A fitted model's guesses for real and hypothetical materials (not calculations).

an ML model of a learned potential predicts that amorphous La2O3–Y2O3–Ta2O5 (37 mol% La2O3, 32 mol% Y2O3, 31 mol% Ta2O5) has a density of 6.09 g/cm³. an ML model of a learned potential gives amorphous As11Sb14Te20Se55 (at.%) a density of 4.96 g/cm³.